Estimates, from a fitted model

For each compound: ML-estimated melting point [kelvins]; ML-estimated highest phonon frequency [cm⁻¹]; ML-estimated room-temperature thermal conductivity [W/(cm K)]; ML-estimated polycrystalline bulk modulus [GPa]; ML-estimated Debye temperature [K]
Cl5Cs3Mn, 814 234 0.0075 16 160
Pt$_{5}$Si$_{4}$, 1431 436 0.107 200 280
Te0.99Se0.01, 695 149 0.0173 19 150
YbO12, 441 1497 0.0174 16 230
Br$_{18}$F$_{21}$Sm, 343 516 0.0095 11 140
CdGeMoS6, 1057 487 0.0211 31 230
H$_{2}$KO, 589 2851 0.0313 18 320
PdPt$_{2}$, 1896 210 0.66 260 260
BMn$_{4}$O$_{17}$Yb, 740 1218 0.0288 31 290
LiGaF4, 947 646 0.0491 57 450
Ga$_{2}$Ru$_{3}$S$_{2}$, 1405 421 0.0501 130 340
CeIr, 1800 154 0.127 110 160
CsTeI3, 703 166 0.00353 11 100
Br$_{16}$P$_{3}$Tl, 380 435 0.0054 10 120
C$_{3}$HfMo$_{2}$, 2857 692 0.197 300 580
CdICl, 773 211 0.0087 20 140
Cs3Rh2I9, 776 202 0.0054 12 100
B$_{2}$GeO$_{5}$, 1175 1301 0.093 80 620
Zr$_{1.7}$Mn$_{1.3}$, 1513 268 0.0409 110 320
IrTe$_{5}$, 1086 196 0.055 44 180
Al$_{2}$Co$_{2}$LaLu, 1327 329 0.068 77 290
monoclinic PPt$_{6}$ (space group P2$_{1}$/c), 1502 342 0.158 260 200
Y2Te2Ir3, 1830 234 0.0246 110 200
TiV6B3, 2320 689 0.447 220 730
cubic MoNbTi (space group Im-3m), 2193 283 0.285 170 330
Ca3As4, 1432 273 0.0181 50 300
As$_{2}$Tb, 1637 232 0.0399 79 290
B3Ir7, 1805 584 0.143 340 300
tetragonal SiTc$_{2}$ (space group I4/mmm), 2204 397 0.204 250 470
Sr2MnSiGe, 1402 378 0.0150 53 280
BrSc, 1413 238 0.0231 34 250
S$_{6}$SiTl$_{8}$, 752 455 0.00459 20 110